Machine-learning estimates, not calculations

{"compound": "cubic Laves phase HfMo2(111)/antifluorite Rh2P(100)", "method": "ML-r2SCAN+rVV10", "work of separation [J m-2]": 5.8}